However they are worded, all statements below give machine-learned estimates of the named method's results, not calculations or measurements. Some random noise has been added.

Within the ML-estimated r²SCAN approximation, the interfacial work of separation for Ru(0001) on quartz-structured GeO2(0001) with a sheet density of 2.4e14 magnesium atoms per cm² where the two meet (remark: not checked against measurements) takes the value 0.7 J/m^2.
The ML-estimated HSE06 result for the binding energy E_b (neutral pair from neutral constituents, positive if bound) of the complex formed by the Cu interstitial and the F interstitial in α-germanium is 0.9 eV.
The ML-estimated r2SCAN+rVV10 prediction for the relaxed interfacial work of separation of Pb(001) on TiO2-terminated SrTiO3(001) with zirconium impurities at 1.4e15 cm⁻² where the two meet (remark: this method failed a lab check: a work of adhesion's change between two substrates) is about 2.5 J/m^2.
With exchange and correlation described by ML-estimated r2SCAN+rVV10, the relaxed work of separation for Nb(110) on polar orthorhombic hafnia-structured ZrO2(210) with 8.6 atoms/nm² of boron where the two meet (remark: this method failed a lab check: a work of adhesion's change between two substrates) is about 2.0 J/m^2.
The ML-estimated HSE06 value of the binding energy Eb (energy cost of separating the pair) for neutral defects for a complex of a substitutional F impurity at the O site and a substitutional Sr impurity at the Al site in alpha-alumina is 6.80 eV.
Next is Mg on B's site next to interstitial N in BN (F-43m), where ML-estimated HSE06 puts the binding energy (positive if they attract) (between neutral defects) at about 1.37 eV.
Evaluating the interfacial work of separation for Sb(0001) on Sr2TiO4(001) with 6.7 atoms/nm² of titanium where the two meet (remark: this method failed a lab check: a work of adhesion's change between two substrates) with ML-estimated r2SCAN+rVV10 gives 1.3 J/m^2.
Note that the ML-estimated r²SCAN interfacial work of separation for the Mo(110)/Mo-terminated SrMoO3(001) interface after the addition of sulfur at 0.56 monolayer coverage (remark: not checked against measurements) is about 1.0 J/m^2.
